Estimates, from a fitted model

# ML-estimated thermal conductivity [W/(m K)]; ML-estimated bulk modulus B [GPa]; ML-estimated Debye temperature Θ_D [K]; ML-estimated atomic volume [Å³]; ML-estimated melting point [kelvins]
KSrF₃ 3.16 43.7 336 18.83 1372
P₂Te₃ 1.65 27.5 176 27.5 642
Ba₄LuB₃O₁₀ 1.72 78 330 14.95 1801
PdSi₂ 29.5 139 353 15.36 1178
Ag0.95P0.05 114 101 216 17.07 1129
tetragonal MgCdTe₁.₈Se₀.₂ [P4̄m2, #115] 1.87 39.8 177 32.4 1254
tetragonal LaCu₀.₇₇₆Ag₀.₁₉₄Sb₂ [P4/nmm, #129] 16.8 72 239 25.2 1401
TlB₅S₄Cl₄ 1.53 14.9 181 21.9 603
orthorhombic SmNO [Pnma, #62] 4.07 145 398 13.63 1807
La₆Ru₁₃Pb 4.87 128 173 19.36 1512
SrIn₄O₇ 4.12 150 392 13.43 1987
NdSbS₂O 1.76 62 251 21.2 1329
Ba3AlSb3 0.84 30.4 182 38.1 1413
YNAs 4.63 92 358 17.89 1674
Cr₃Co₃Sb₄ 3.70 104 328 16.80 1314
germanium carbide 536 198 741 11.92 2030